orthorhombic Sr4PaZn3 (space group Pmm2, no. 25) was studied in ML-DFT-r2SCAN, where its ħω_p,min equals 1.06 eV.
Within ML-DFT-r2SCAN, Y2Ru3Si (space group R-3m) is found to have a ħω_p,min of 3.19 eV.
Hf2GeC (space group P63/mmc) was studied in ML-DFT-r2SCAN, where its ħω_p,min equals 4.52 eV.
Within ML-DFT-r2SCAN, ZnCoPt6 (space group C2/m) is found to have a ħω_p,min of 3.46 eV.
Within ML-DFT-r2SCAN, monoclinic Mg4V2In5 (space group P2/m, no. 10) is found to have a ħω_p,min of 2.46 eV.
Within ML-DFT-r2SCAN, hexagonal RbNi2In9 (space group P6/mmm, no. 191) is found to have a ħω_p,min of 3.53 eV.
Within ML-DFT-r2SCAN, monoclinic Ba2PdMg (space group P21/m, no. 11) is found to have a ħω_p,min of 2.01 eV.
Within ML-DFT-r2SCAN, rhombohedral InRuO3 (space group R32, no. 155) is found to have a ħω_p,min of 0.51 eV.
Within ML-DFT-r2SCAN, rhombohedral HoScSiSe (space group R3m, no. 160) is found to have a ħω_p,min of 2.17 eV.
orthorhombic Ba6Ca5Sb (space group Immm, no. 71) was studied in ML-DFT-r2SCAN, where its ħω_p,min equals 1.04 eV.
Within ML-DFT-r2SCAN, monoclinic MnSn5 (space group P2/m, no. 10) is found to have a ħω_p,min of 4.08 eV.
Within ML-DFT-r2SCAN, monoclinic Sr3Au2Ni4 (space group C2/m, no. 12) is found to have a ħω_p,min of 2.10 eV.
Within ML-DFT-r2SCAN, tetragonal YFe12Ge3 (space group P4/mmm, no. 123) is found to have a ħω_p,min of 2.88 eV.
Within ML-DFT-r2SCAN, monoclinic Mn2Ir4Zn3 (space group C2/m, no. 12) is found to have a ħω_p,min of 2.18 eV.
tetragonal ScMgMn4Ga2 (space group P4/mmm, no. 123) was studied in ML-DFT-r2SCAN, where its ħω_p,min equals 2.86 eV.
trigonal CaIn2Ge2 (space group P-3m1, no. 164) was studied in ML-DFT-r2SCAN, where its ħω_p,min equals 1.30 eV.
ZrNb2Tl2S2 (space group C2/m) was studied in ML-DFT-r2SCAN, where its ħω_p,min equals 1.93 eV.
Within ML-DFT-r2SCAN, NiMo3 (space group P4/mmm) is found to have a ħω_p,min of 5.05 eV.
Within ML-r2SCAN+rVV10, monoclinic La6Bi2Sb2As3 (space group Pm, no. 6) is found to have a ħω_p,min of 1.65 eV.
tetragonal MgIr4Zn2Sn (space group P4/mmm, no. 123) was studied in ML-DFT-r2SCAN, where its ħω_p,min equals 6.33 eV.
orthorhombic Mg3Pd4Au (space group Cmmm, no. 65) was studied in ML-DFT-r2SCAN, where its ħω_p,min equals 5.12 eV.
Within ML-DFT-r2SCAN, monoclinic AgPt2Pb4 (space group C2/m, no. 12) is found to have a ħω_p,min of 4.03 eV.
tetragonal BaMg4In8 (space group I4/mmm, no. 139) was studied in ML-DFT-r2SCAN, where its ħω_p,min equals 5.37 eV.
orthorhombic VHf2Si (space group Ama2, no. 40) was studied in ML-DFT-r2SCAN, where its ħω_p,min equals 2.01 eV.